Surrogate-model predictions

estimated HSE06 hybrid DFT run on Ge [Fd-3m], Au migration by the interstitial mechanism, diamond-cubic, charge +1 finished: migration barrier = 0.16 eV
ML-estimated HSE06 hybrid DFT run on monoclinic ZrO2 [P2_1/c], Ta–Ta defect pair (TaZr–TaZr) finished: E_bind (neutral defects, positive if bound) = 0.16 eV
estimated HSE06 hybrid DFT run on 2H-AlN, defect pair of Ti replacing Al and vanadium at an interstitial site finished: E_bind (Ti_Al′ + vanadium_i× -> (Ti_Al-vanadium_i)′, positive if bound) = 1.3 eV
surrogate HSE06 hybrid DFT run on rutile GeO2, Be–In defect pair (BeGe–InGe) finished: E_bind (neutral defects, positive if bound) = 1.1 eV
ML-predicted HSE06 hybrid DFT run on 4H-SiC, Cl–K defect pair (ClSi–KC) (remark: shallow levels aren't counted) finished: transition level ε(1-/2-) measured from the VBM = 2.44 eV
estimated HSE06 hybrid DFT run on hexagonal BN, Ge–Cl defect pair (Ge_B–Cl_i) finished: E_bind (Ge_B× + Cl_i′ -> (Ge_B-Cl_i)′, positive if bound) = 1.28 eV
ML-predicted HSE06 hybrid DFT run on alpha-Al2O3 [R-3c], Li–Si defect pair (LiAl–SiAl) finished: E_bind (Li_Al′′ + Si_Al• -> (Li_Al-Si_Al)′, positive if bound) = 1.14 eV
estimated HSE06 hybrid DFT run on hexagonal GaN, Nb–Cl defect pair (Nb_Ga–Cl_i) finished: E_bind (Fermi energy at the conduction band edge, positive if bound) = 0.89 eV
ML-predicted HSE06 hybrid DFT run on ZB GaAs, defect pair of Sc replacing Ga and vanadium at an interstitial site finished: E_bind (Sc_Ga× + vanadium_i× -> (Sc_Ga-vanadium_i)×, positive if bound) = 0.27 eV
ML-HSE06 hybrid DFT run on InGaZnO4 [P2/m], Mg on Ga's site next to Re on In's site, an ordered alloy (remark: shallow levels aren't counted) finished: transition level ε(3+/2+) measured from the VBM = 1.39 eV
surrogate HSE06 hybrid DFT run on monoclinic HfO2 [P2_1/c], Li–O defect pair (Li_i–O_i) finished: E_bind (Fermi energy at the conduction band edge, positive if bound) = 0.44 eV
surrogate HSE06 hybrid DFT run on 2H-WS2 [P6_3/mmc], Ti–Zn defect pair (TiW–ZnW) finished: E_bind (Ti_W′ + Zn_W′ -> (Ti_W-Zn_W)′′, positive if bound) = 0.09 eV
ML-HSE06 hybrid DFT run on diamond (C), Ru–Zn defect pair (RuC–ZnC) (remark: shallow levels aren't counted) finished: transition level ε(2+/1+) measured from the VBM = 0.74 eV
surrogate HSE06 hybrid DFT run on HfZrO4 [Pc], Sc–vacancy defect pair (ScZr–VO), ordered arrangement of the alloy atoms finished: E_bind (Fermi level at the host's own trapped hole's level, positive if bound) = 0.35 eV
ML-predicted HSE06 hybrid DFT run on monoclinic Ga2O3, Fe–W defect pair (FeGa–WGa) finished: E_bind (Fe_Ga× + W_Ga••• -> (Fe_Ga-W_Ga)•••, positive if bound) = -0.02 eV
surrogate r2SCAN meta-GGA run on ZnTe [F-43m], Cu migration by the vacancy mechanism, zinc-blende, on Zn's site, paired with a vacancy of Zn, charge -2 finished: migration barrier = 1.27 eV